A fitted model's guesses for possibly hypothetical materials:

Rh3Ta gate on a-ZrO2 / ML-r2SCAN (remark: a learned potential made the glass; this method failed a lab check) / eWF: 4.44 eV
Ag3Ru gate on a-HfO2 / ML-r2SCAN (remark: a learned potential made the glass; this method failed a lab check) / eWF: 4.12 eV
Ni3Sb gate on a-ZrO2 / ML-r2SCAN (remark: a learned potential made the glass; this method failed a lab check) / eWF: 4.35 eV
NbW gate on a-Al2O3 / ML-r2SCAN (remark: a learned potential made the glass; this method failed a lab check) / eWF: 3.90 eV
GaLa on amorphous HfSiO4 / ML-r2SCAN (remark: a learned potential made the glass; this method failed a lab check) / eWF: 3.67 eV
Tc3Ti gate on a-ZrO2, with 4.5 O/nm² at the interface / ML-r2SCAN (remark: a learned potential made the glass; this method failed a lab check) / eWF: 4.25 eV
crystalline TcAl on amorphous Al2O3 with 2 O/nm² between them / ML-r2SCAN (remark: a learned potential made the glass; this method failed a lab check) / eWF: 4.58 eV
crystalline Zr3WN4 gate on a-HfSiO4 / ML-r2SCAN (remark: a learned potential made the glass; this method failed a lab check) / eWF: 4.60 eV
crystalline Rh3ZrN4 gate on a-HfO2, with 2 O/nm² at the interface / ML-r2SCAN (remark: a learned potential made the glass; this method failed a lab check) / eWF: 4.56 eV
Tc3Pd gate on a-ZrO2 / ML-r2SCAN (remark: a learned potential made the glass; this method failed a lab check) / eWF: 4.36 eV
AgV gate on a-ZrO2, with 4.5 O/nm² at the interface / ML-r2SCAN (remark: a learned potential made the glass; this method failed a lab check) / eWF: 4.19 eV
BaNb gate on a-SiO2 / ML-r2SCAN (remark: a learned potential made the glass; this method failed a lab check) / eWF: 2.80 eV
W3Mg gate on a-ZrO2 / ML-r2SCAN (remark: a learned potential made the glass; this method failed a lab check) / eWF: 3.62 eV
largely disordered Ru3Ti gate on a-Al2O3 / ML-r2SCAN (remark: a learned potential made the glass; this method failed a lab check) / eWF: 4.41 eV
CoV on amorphous SiO2 / ML-r2SCAN (remark: a learned potential made the glass; this method failed a lab check) / eWF: 4.04 eV
ZrAl gate on a-Al2O3 / ML-r2SCAN (remark: a learned potential made the glass; this method failed a lab check) / eWF: 3.74 eV